Formula, Symmetry, System, Method, Formation energy E_f [eV]
MnTaN2, Cm, "neutral Mn vacancy, Mn-rich", ML-r²SCAN, 0.93
MoAu₃, "I4/mmm, No. 139", "neutral point defect V_Mo, Mo-rich", ML-r²SCAN, 0.27
SmPd₃S₄, "Pm3̄n, No. 223", "neutral point defect V_Pd, Pd-rich", ML-r²SCAN, 1.22
BaCoSi₂, "Cmcm, No. 63", "neutral point defect V_Si, Si-rich", ML-r²SCAN, 1.52